# Values estimated by a neural network for materials that may not exist (not calculations)

Compound & Symmetry & Functional & Estimated band gap [eV] \\
\hline
Ba2CaTiCd3O8 & R-3m, #166 & ML-DFT-HSE06 & 3.3 \\
tetragonal MgAl$_3$O$_3$F$_5$ & P4/nmm & ML-evGW0 & 9.8 \\
Ge15H13NO7S & P-1 & ML-DFT-HSE06 & 2.7 \\
monoclinic Cs$_7$LaNi$_3$P$_6$S$_{22}$ & C2/c & ML-DFT-HSE06 & 3.0 \\
triclinic Y$_4$CrGa$_3$O$_{12}$ & P$\bar{1}$ & ML-DFT-HSE06 & 4.9 \\
monoclinic TlCr$_4$VS$_8$ & Cm & ML-DFT-HSE06 & 1.6 \\
monoclinic Ba$_2$Sr$_3$H$_{10}$O$_{10}$ & C2/c & ML-DFT-HSE06 & 6.0 \\
rhombohedral Sc$_2$B$_2$Se & R$\bar{3}$m & ML-DFT-HSE06 & 0.0 \\
monoclinic LaCoWO$_6$ & C2 & ML-DFT-HSE06 & 3.6 \\
hexagonal K$_6$Li$_2$Th$_3$Cu$_4$Te$_{12}$ & P6$_3$/m & an ML model of an optimally tuned hybrid with spin-orbit coupling & 1.7 \\
triclinic Al$_2$VGa$_2$Au$_2$O$_{12}$ & P$\bar{1}$ & ML-DFT-HSE06 & 1.9 \\
Ca4MgAgO3 & C2/m & ML-DFT-HSE06 & 0.0 \\